Estimates for ideal, clean interfaces

Within ML-estimated r2SCAN+rVV10, Cu2HgSiSe4(110) covered by Ta(110) (remark: this method failed a lab check: work of separation) is found to have a W_sep of 2.6 J m⁻².

Ti(10-11) covered by NbIr(101) was studied in ML-estimated r2SCAN+rVV10, where its W_sep equals 4.6 J m⁻².

YNi2(111) covered by HfSiS(001) was studied in ML-estimated r2SCAN+rVV10, where its W_sep equals 2 J m⁻².

Within ML-estimated r2SCAN+rVV10, Nb3Ge(100) covered by Nb3Te(100) is found to have a W_sep of 4.8 J m⁻².